{"compound": "amorphous Y2O3-doped ZnO (5.8 mol% Y2O3)", "method": "ML-r²SCAN+rVV10", "remark": "a learned potential made the glass", "density ρ [g/cm3]": 5.49}
{"compound": "orthorhombic Ba4Ti3O10", "space_group": "Cmce, No. 64", "system": "(100) slab", "method": "ML-r²SCAN+rVV10", "surface energy γ [J/m2]": 1.01}
{"compound": "a-Sn0.64In0.31Ga0.05O1.82", "method": "ML-r²SCAN+rVV10", "remark": "a learned potential made the glass", "ΔE_form [eV/atom]": -1.77}
{"compound": "hexagonal Mg2AlCN", "space_group": "P63cm, No. 185", "system": "(11-20) slab", "method": "ML-r²SCAN", "ionisation energy [eV]": 3.73}
{"compound": "amorphous Si90Zr10 oxynitride with 60% N", "method": "ML-r²SCAN with HSE06's shift", "remark": "a learned potential made the glass; this method failed a lab check", "predicted Tauc optical gap [eV]": 3.77}
{"compound": "tetragonal PdBi2", "space_group": "P4/mmm, No. 123", "method": "ML-r²SCAN+rVV10", "plasma frequency [eV]": 5.71}
{"compound": "Hf3S2", "space_group": "I4/mmm", "system": "(114) surface", "method": "ML-r²SCAN", "vacuum work function [eV]": 3.66}
{"compound": "SrMn4ZnO16", "space_group": "Cm", "method": "ML-r²SCAN+rVV10", "hole mass [m0]": 8.6}
{"compound": "a-Al0.55Si0.32B0.13O1.36N0.2", "method": "ML-r²SCAN+rVV10", "remark": "a learned potential made the glass", "elastic modulus [GPa]": 119}
{"compound": "β-In0.25Ga1.75O3/β-AlGaO3 on β-Al0.25Ga1.75O3(−201)", "method": "an ML model of a dielectric-dependent hybrid+SOC", "remark": "this method failed a lab check", "valence band step from β-AlGaO3 to β-In0.25Ga1.75O3 [eV]": 0.33}
{"compound": "tetragonal CaAl2Te4", "space_group": "I-42m, No. 121", "method": "ML-r²SCAN+rVV10", "average lattice thermal conductivity κ_L at 300 K without isotope scattering (Boltzmann transport equation, r2SCAN) [W/mK]": 1.96}
{"compound": "AlInP2 (112) [zincblende (110)] on RbZnF3 (110) (Pm-3m)", "method": "ML-r²SCAN+rVV10 with HSE06 band edges", "valence band step from RbZnF3 to AlInP2 [eV]": 4.09}
{"compound": "orthorhombic Ca3TmInCu8", "space_group": "Pmm2, No. 25", "method": "ML-r²SCAN", "ΔE_f [eV/atom]": -0.16}
{"compound": "tetragonal Mg3Cr2SnO11", "space_group": "I-42d, No. 122", "method": "ML-PBEsol", "predicted band gap [eV]": 2.02}
{"compound": "cubic ZnS (110) on Rb2TeCl6 (100)", "method": "ML-r²SCAN+rVV10 with HSE06 band edges", "valence band step from Rb2TeCl6 to ZnS [eV]": 0.51}
{"compound": "orthorhombic Ca2BaCrN4", "space_group": "Pmn21, No. 31", "method": "ML-r²SCAN", "m_e* [m0]": 2.54}
{"compound": "monoclinic C11H12Cl4CuN2", "space_group": "C2/c, No. 15", "system": "at T = 300 K", "method": "ML-r²SCAN+rVV10", "isotope-pure lattice thermal conductivity (LTC) [W/mK]": 1.22}
{"compound": "triclinic C5H6AgAs3O3", "space_group": "P1, No. 1", "method": "ML-HSE06", "predicted band gap [eV]": 3.28}
{"compound": "monoclinic C10H22N2O", "space_group": "C2/c, No. 15", "system": "H interstitial", "method": "ML-r²SCAN with HSE06 band edges", "remark": "further charges may be stable", "donor level (+/0) above E_v [eV]": 2.94}
{"compound": "Li4TaNb3O12", "space_group": "R3", "system": "Co on Nb's site, in the growth that favours it most", "method": "ML-r²SCAN with HSE06 band edges", "remark": "further charges may be stable", "E_form (E_F at midgap) [eV]": 1.13}
{"compound": "SrRhCuAs2", "space_group": "Immm", "method": "ML-r²SCAN", "shear modulus [GPa]": 33.0}
{"compound": "a-Si0.67Ba0.25B0.08O0.6N0.74", "method": "ML-r²SCAN", "remark": "a learned potential made the glass", "static k value": 9.5}
{"compound": "monoclinic CsRb4SnP3", "space_group": "C2/m, No. 12", "method": "ML-r²SCAN+rVV10", "predicted band gap [eV]": 1.01}
{"compound": "orthorhombic LaHfTaN4", "space_group": "Pnma, No. 62", "method": "ML-r²SCAN", "predicted band gap [eV]": 1.10}